Compound & Symmetry & System & Theory & Remark & Result \\
\hline
zinc manganese oxide (ZnMnO₂) & Pmn2₁ & - & ML-r²SCAN & - & hole effective mass 2.59 m0 \\
MgTiNiGe3O10 & Amm2 & - & ML-HSE06 & - & clamped-ion dielectric permittivity ε(∞) 3.57 \\
Sn₂AsP & Amm2 & - & ML-r²SCAN & - & K0 61 GPa \\
La3MgGa7Cu4Ru5 & Fm-3m & - & ML-PBEsol & - & K0 122 GPa \\
rubidium scandium fluoride (RbScF₄) & Cmc2₁ & F self-interstitial, optimal growth conditions for forming the defect & ML-r²SCAN with HSE06 band edges & further charges may be stable & midgap formation energy -0.40 eV \\
orthorhombic SiS₂(100) on TiO₂(101) (P4₂/mnm) & - & - & ML-r²SCAN+rVV10 with HSE06 band edges & - & valence band lineup (film measured from the substrate) 0.30 eV \\
TiV5 & P-1 & - & ML-r²SCAN & - & predicted band gap Eg 0.00 eV \\
amorphous Si55La36Ta9 oxide & - & - & ML-r²SCAN & a learned potential made the glass & εs 11.7 \\